Predictions of a model fitted to DFT for possibly hypothetical materials (not first-principles results).

When KMg2ScAg3F11 (P21/c) is calculated with ML-r2SCAN meta-GGA, the ΔH_f is -2.96 eV per atom.
When Zn₄Ce₅ (P4/mmm) is calculated with ML-r2SCAN meta-GGA, the ΔH_f is -0.23 eV per atom.